Within ML-r2SCAN+rVV10, the (100) surface of La₂AlN₃ [#36] is found to have an ionization potential (IP) of 2.35 eV.
The (110) surface of Cu₂TeS₃ [#9] was studied in ML-DFT (r2SCAN), where its ionization potential (IP) equals 5.08 eV.
The (01-12) surface of NaScSe2 [R-3m] was studied in ML-r2SCAN+rVV10, where its ionization potential (IP) equals 5.53 eV.
The (210) surface of La₂IrO₅ [#62] was studied in ML-DFT (r2SCAN), where its ionization potential (IP) equals 4.31 eV.
The (101) surface of Zn₂Sn₂As₃P [#5] was studied in ML-r2SCAN+rVV10, where its ionization potential (IP) equals 5.14 eV.
Within ML-r2SCAN+rVV10, the (201̄) surface of silicon monoarsenide [#12] is found to have an ionization potential (IP) of 5.40 eV.
The (010) surface of Mg₂Tl₂Zn₃Se₅S [#29] was studied in ML-r2SCAN+rVV10, where its ionization potential (IP) equals 5.39 eV.
The (210) surface of yttrium vanadate [#215] was studied in ML-DFT (r2SCAN), where its ionization potential (IP) equals 7.23 eV.
Within ML-DFT (r2SCAN), the (210) surface of SnGeSi₂ [#33] is found to have an ionization potential (IP) of 4.88 eV.
Within ML-r2SCAN+rVV10, the (001) surface of iron thiogermanate [#111] is found to have an ionization potential (IP) of 5.41 eV.
Within ML-DFT (r2SCAN), the (010) surface of Cs₂MgTe₂ [#72] is found to have an ionization potential (IP) of 3.67 eV.
Within ML-r2SCAN+rVV10, the (101) surface of PdN₂F₃ [#12] is found to have an ionization potential (IP) of 7.50 eV.
Within ML-r2SCAN+rVV10, the (001) surface of Cu₃Ni₂SbO₆ [#12] is found to have an ionization potential (IP) of 4.76 eV.
Within ML-DFT (r2SCAN), the (010) surface of CsHgGaSe₃ [#14] is found to have an ionization potential (IP) of 5.03 eV.
The (110) surface of ScMgInTe₄ [#91] was studied in ML-r2SCAN+rVV10, where its ionization potential (IP) equals 5.45 eV.
Within ML-DFT (r2SCAN), the (010) surface of Ag2HgSiSe4 [Pmn21] is found to have an ionization potential (IP) of 5.37 eV.
Within ML-DFT (r2SCAN), the (110) surface of Be₄HfN₄ [#87] is found to have an ionization potential (IP) of 4.73 eV.
Within ML-DFT (r2SCAN), the (001) surface of Ba₃In₂O₆ [#139] is found to have an ionization potential (IP) of 4.29 eV.
The (110) surface of Ga₂PbO₅ [#63] was studied in ML-r2SCAN+U, where its ionization potential (IP) equals 6.99 eV.
The (001) surface of Al2SnTe [I-42d] was studied in ML-r2SCAN+rVV10, where its ionization potential (IP) equals 4.95 eV.
Within ML-DFT (r2SCAN), the (010) surface of Mg₃InSb₃ [#9] is found to have an ionization potential (IP) of 4.81 eV.
The (101̄4) surface of NiSn(BO₃)₂ [#148] was studied in ML-r2SCAN+U, where its ionization potential (IP) equals 7.11 eV.
The (001) surface of strontium oxyorthosilicate [#130] was studied in ML-r2SCAN+U, where its ionization potential (IP) equals 3.09 eV.
Within ML-DFT (r2SCAN), the (101) surface of Li₂TaO₃ [#11] is found to have an ionization potential (IP) of 2.43 eV.
Within ML-r2SCAN+rVV10, the (0001) surface of Ba2MgH6 [P-3m1] is found to have an ionization potential (IP) of 3.80 eV.
The (0001) surface of TbHBr₂ [#194] was studied in ML-r2SCAN+rVV10 (remark: 4f levels left out), where its ionization potential (IP) equals 7.09 eV.
The (0001) surface of SnSe2 [P-3m1] was studied in ML-r2SCAN+rVV10, where its ionization potential (IP) equals 6.31 eV.
The (212) surface of K2NaV5O14·5H2O [P-1] was studied in ML-r2SCAN+rVV10, where its ionization potential (IP) equals 6.81 eV.
The (101) surface of Rb₃TbI₆ [#139] was studied in ML-DFT (r2SCAN) (remark: 4f levels left out), where its ionization potential (IP) equals 5.79 eV.
Within ML-r2SCAN+rVV10, the (110) surface of WTl₂₆GeP₂₆ [#216] is found to have an ionization potential (IP) of 4.70 eV.
Within ML-DFT (r2SCAN), the (110) surface of ZnSb2O6 [P42/mnm] is found to have an ionization potential (IP) of 7.69 eV.
Within ML-DFT (r2SCAN), the (112̄0) surface of lithium tellurate [#167] is found to have an ionization potential (IP) of 7.48 eV.